Provenance: each value below was estimated by a machine-learned model emulating the named method, and none was calculated or measured. Some random noise has been added.

The entry for a tantalum-on-gallium substitution paired with a sulfur-on-phosphorus substitution in gallium monophosphide records the ML-estimated HSE06 binding energy Eb (energy released on pairing) for neutral defects as about 0.5 eV.
The ML-estimated HSE06 data give the binding energy of the complex (neutral defects, positive = bound) for the Na_{Ge}-N_{i} associate in diamond-cubic Ge as about 2.5 eV.
When the Znᵢ–Li_Mg center in rock salt magnesium oxide is treated with ML-estimated HSE06, the association energy (energy released on pairing) for neutral defects is 7.3 eV.
The short answer is that the ML-estimated r2SCAN+rVV10 relaxed work of separation for an interface holding Mn at a coverage of 0.92 ML between Sn(100) and MoO₂(1̄01) (remark: this method has passed no lab check, and failed one on pairs that react) is about 1.5 J m⁻².
Modelling Ag(111) on W-terminated WC(0001) with B impurities at 3.9e14 cm⁻² trapped beneath the film (remark: not checked against measurements) with ML-estimated r2SCAN, one finds that the work of adhesion (energy per area to part the interface into relaxed surfaces, leaving the impurity where the energy is lower) is about 2.65 J m⁻².
The ML-estimated r2SCAN data give the segregation energy (dopant energy at the best interface site minus that inside the semiconductor) for the N_Si substitutional defect sitting between the Hf₅Ge₃ film and the Si(111) surface (remark: an idealized interface) as -3.6 eV.
With ML-estimated r2SCAN, the segregation energy (minimum dopant energy over interface sites minus its energy within the semiconductor) for Se substituting for Si where La₄Rh₃ (relaxed from COD 1541074) meets Si(111) (remark: an idealized interface) is -2.5 eV.
For an interstitial Li atom sitting between the Ni₂Ga₃ film and the Si(110) surface (remark: an idealized interface), the solute segregation energy (energy with the dopant at its preferred interface site less that with it in the semiconductor) expected from ML-estimated r2SCAN is -0.9 eV.
In this work, the pair stabilization energy (energy saved by combining two neutral defects into a neutral complex) for an extra Na atom on the monolayer paired with an adsorbed N atom at nearest-neighbour distance in 1L-MoS₂ at the ML-estimated HSE06 level is 1.59 eV.
[ML-estimated HSE06] The binding energy (positive = bound) for neutral defects for a palladium–tin defect pair (Pd_i–Sn_Si) in zinc-blende SiGe (#216, an ordered alloy) is 0.42 eV.
Within ML-estimated r2SCAN, the interface segregation energy for Na at an interstitial site at the boundary between Ge(001) and a film of LaIr₂ (remark: an idealized interface) comes to about -1.63 eV.
For the scandium–fluorine complex (Sc_i–F_i) in diamond cubic Si, the ML-estimated HSE06 pairing energy (neutral defects, energy released on pairing) is 1.00 eV.
ML-estimated HSE06 | the complex formed when an extra Pt atom between lattice sites joins the vacancy-centred AlV cluster in silicon | interstitial detachment energy (cost of moving the added interstitial far from the cluster, all species neutral) | 4.34 eV
The relaxed separation work that ML-estimated r2SCAN+rVV10 assigns to the Sb(0001)/C-terminated W₂C(110) interface with O at a coverage of 0.50 ML (remark: this method has passed no lab check, and failed one on pairs that react) is 0.9 J m⁻².
For the binding energy (positive if they attract) (between neutral defects) of a Cr interstitial adjacent to a C interstitial in zinc-blende gallium arsenide, ML-estimated HSE06 yields 2.73 eV.
Question: For the S_i defect at the interface that SiGe(001) forms with Pt₃Si (remark: an idealized interface), what is the segregation energy in ML-estimated r2SCAN? Answer: -2.6 eV.
For reference, the ML-estimated r2SCAN energy of segregation (dopant at the optimal interface site minus dopant in the semiconductor) for one O atom in an interstitial position at an interface site in the Nb₃Rh (relaxed from COD 1538197)/Si(110) stack (remark: an idealized interface) is -1.0 eV.
Within the ML-estimated r2SCAN approximation, the energy of segregation (dopant at the optimal interface site minus dopant in the semiconductor) for the ZrZn/Ge(110) interface with the Au interstitial (remark: an idealized interface) takes the value -2.8 eV.
